Approximate values from a learned model for real and hypothetical materials (not calculations).

| formula | symmetry | method | result |
|---|---|---|---|
| CsHf<sub>2</sub>Br<sub>9</sub> | No. 13 | ML-r²SCAN+rVV10 | hole mass 3.3 m_e |
| Hf11Ti6CdN16 | P2/m | ML-r²SCAN+rVV10 | estimated band gap 0.00 eV |